Surrogate-model predictions

Ti2GaN(0001) grown on CaMg2Sb2(0001) was studied in estimated r2SCAN+rVV10 (remark: this method failed a lab check: work of separation), where its work per unit area to separate the interface into two free surfaces equals 2.11 J/m².
Within estimated r2SCAN+rVV10, Nb3B2(111) grown on rhombohedral InSe(0001) (remark: this method failed a lab check: work of separation) is found to have a work per unit area to separate the interface into two free surfaces of 1.91 J/m².
Within estimated r2SCAN+rVV10, Mo(100) grown on HfH2(112) is found to have a work per unit area to separate the interface into two free surfaces of 4.24 J/m².
MoSi2(001) grown on LaBi(100) was studied in estimated r2SCAN+rVV10, where its work per unit area to separate the interface into two free surfaces equals 1.63 J/m².
Within estimated r2SCAN+rVV10, AgInTe2(110) grown on MgF2(110) is found to have a work per unit area to separate the interface into two free surfaces of 0.48 J/m².
Within estimated r2SCAN+rVV10, P-3m1 CaCd2Sb2(10-11) on Pmn21 Te2SO7(010) is found to have a work per unit area to separate the interface into two free surfaces of 0.36 J/m².
Ag(100) grown on TiIr3(111) was studied in estimated r2SCAN+rVV10, where its work per unit area to separate the interface into two free surfaces equals 2.89 J/m².
Within estimated r2SCAN+rVV10, Pt6Si5(001) grown on MgB7(001) (remark: this method failed a lab check: work of separation) is found to have a work per unit area to separate the interface into two free surfaces of 3.39 J/m².
Within estimated r2SCAN+rVV10, Tc(0001) grown on WSe2(0001) (remark: this method failed a lab check: work of separation) is found to have a work per unit area to separate the interface into two free surfaces of 1.19 J/m².
In(110) grown on rhombohedral MoS2(0001) was studied in estimated r2SCAN+rVV10 (remark: this method failed a lab check: work of separation), where its work per unit area to separate the interface into two free surfaces equals 0.39 J/m².
Within estimated r2SCAN+rVV10, Bi4Te3(10-14) grown on cubic C(111) is found to have a work per unit area to separate the interface into two free surfaces of 2.22 J/m².
InP(111)B grown on Sb2Te3(0001) was studied in estimated r2SCAN+rVV10, where its work per unit area to separate the interface into two free surfaces equals 0.41 J/m².
CuBSe2(103) grown on CaF2(110) was studied in estimated r2SCAN+rVV10, where its work per unit area to separate the interface into two free surfaces equals 0.4 J/m².
Within estimated r2SCAN+rVV10, ZrMo2(100) grown on VRh3(100) is found to have a work per unit area to separate the interface into two free surfaces of 5.24 J/m².
Ba3Nb2O8(0001) grown on Ba5Ta4O15(0001) was studied in estimated r2SCAN+rVV10, where its work per unit area to separate the interface into two free surfaces equals 1.61 J/m².
ErMg(110) grown on Ge2Sb2Te5(0001) was studied in estimated r2SCAN+rVV10 (remark: this method failed a lab check: work of separation), where its work per unit area to separate the interface into two free surfaces equals 2.07 J/m².